Q: What does ML-r2SCAN+rVV10 give for ML PdS2 supported on Sn (101)?
A: The work of adhesion W_adh for rigid separation is 0.43 J/m².

Q: What does ML-r2SCAN+rVV10 give for the interface between V (110) and N-terminated ε-Fe2N-type Ta2N (11−21) (remark: this method failed a lab check)?
A: The ideal work of separation (W_sep) is 4.61 J/m².

Q: What does ML-r2SCAN+rVV10 with HSE06 band edges give for BaTe3 (100) with a KrF2 (112) overlayer, coincidence cell 2?
A: The VBO (film relative to the substrate) is -2.94 eV.

Task: estimate the ML-DFT (r2SCAN) result for Ta2VMn [P4/mmm].
Answer: estimated VBM–CBM gap 0.00 eV

Task: estimate the ML-DFT (r2SCAN) result for Al3Cd3P7Se9 [Pmm2].
Answer: ion-clamped dielectric constant (r²SCAN) 6.41

Task: estimate the ML-r2SCAN+rVV10 with HSE06 band edges result for ML BiOCl supported on Tl (0001) (remark: this method failed a lab check).
Answer: n-type Schottky barrier height -0.42 eV

Q: What does ML-DFT (r2SCAN) give for banalsite (Na2BaAl4Si4O16) [Iba2, no. 45]?
A: The enthalpy of formation is -3.11 eV/atom.

Q: What does ML-DFT (r2SCAN) give for NaLi3Th2As4 [P-1, no. 2]?
A: The enthalpy of formation is -1.15 eV/atom.

Q: What does ML-DFT (r2SCAN) give for Mg4NiMn3O8 [C222, no. 21] (at 300 K)?
A: The kL (no isotope scattering) is 13.3 W m-1 K-1.

Task: estimate the ML-r2SCAN with HSE06's shift result for melt-quenched amorphous AgSiS (atomic ratio Ag:Si:S = 33:15:52) (remark: a learned potential made the glass; this method failed a lab check).
Answer: estimated Tauc bandgap Eg 2.10 eV

Q: What does ML-HSE06 with spin–orbit coupling give for the CdTe0.25S0.75/In0.375Al0.3125Ga0.3125As interface, (001) orientation, at the in-plane lattice constant of GaSb (remark: this method failed a lab check)?
A: The VBO (first layer relative to the second layer) is -0.71 eV.

Q: What does ML-DFT (r2SCAN) give for melt-quenched amorphous Si–B–O–N (27.3 at.% Si, 11.2 at.% B, 41.8 at.% O and 19.7 at.% N) (remark: a learned potential made the glass)?
A: The static k value is 4.72.